Properties predicted by machine learning (not calculations).

ML-DFT-r2SCAN run on Ba6PtRh [R-3] finished: plasma frequency = 2.0 eV